These calculated values have been blurred a little, so none is exact.

Note that the approximate r²SCAN barrier to long-range migration in three dimensions for Sn interstitial migration in GaP (gallium phosphide) (doubly positive) is 1.65 eV.
If you need the E_mig along [1 0 0] for As migration by the interstitial mechanism in HfO2 (Pca21, polar orthorhombic, charge -1), approximate HSE06 gives 0.7 eV.
Density functional theory with approximate r²SCAN puts the E_mig along [0 0 1] for vanadium migration by the interstitial mechanism in SnO2 (P42/mnm, rutile, charge +4, unpaired electrons: 1) at about 0.94 eV.
Method: approximate HSE06; property: barrier to long-range migration in three dimensions; structure: N interstitial migration in GaAs (gallium arsenide) (net charge 0, unpaired electrons: 1); value: about 0.99 eV.
The approximate HSE06 data give the barrier to long-range migration in three dimensions for Te migration by the vacancy mechanism in SiC (F-43m, 3C, on Si's site, paired with a vacancy of Si, charge 0) (remark: r2SCAN's barrier changed by +0.47 eV from the smaller supercell to the larger, so it may not be converged in the cell's size; The program warned of excitonic_instability at the lowest form or on the highest hop, so an electronic state may not be the lowest; At the highest saddle the closed shell isn't the lowest electronic state) as about 5.9 eV.
The approximate r²SCAN number for the E_mig within the (0 0 1) plane of v_O-mediated C_O diffusion in wurtzite beryllium oxide (doubly negative) (remark: At the highest saddle the closed shell isn't the lowest electronic state) is 5.53 eV.
Approximate HSE06 E_mig within the (1 0 0) plane for Ge interstitial migration in monoclinic zirconium dioxide (net charge 0): about 1.85 eV.
Turning to v_Ti-mediated Ta_Ti diffusion in hcp titanium, the approximate r²SCAN barrier to long-range migration in three dimensions amounts to 0.47 eV.
For the barrier to long-range migration in three dimensions for He migration by the interstitial mechanism in Ni (Fm-3m, fcc), the approximate r²SCAN value is about 0.20 eV.
At the approximate r²SCAN level, the barrier to long-range migration in three dimensions for Zn interstitial migration in MgO (magnesium oxide) (doubly positive) is about 1.27 eV.
Method: approximate HSE06; property: E_mig within the (0 0 1) plane; structure: Sn interstitial migration in bulk 2H-tungsten disulfide (doubly positive) (remark: r2SCAN's barrier changed by -0.31 eV from the smaller supercell to the larger, so it may not be converged in the cell's size); value: about 1.34 eV.
Method: approximate r²SCAN; property: barrier to long-range migration in three dimensions; structure: He interstitial migration in zinc-blende boron nitride (net charge 0); value: 2.30 eV.
For v_Al-mediated Ga_Al diffusion in AlN (aluminum nitride) (triply negative), the E_mig within the (0 0 1) plane at the approximate HSE06 level of theory is 2.58 eV.
Next is Ag interstitial migration in anatase titanium dioxide (singly positive), where approximate HSE06 puts the barrier to long-range migration in three dimensions at about 0.45 eV.
We consider Na interstitial migration in rutile germania (singly positive), for which the approximate HSE06 E_mig along [0 0 1] is about 0.08 eV.
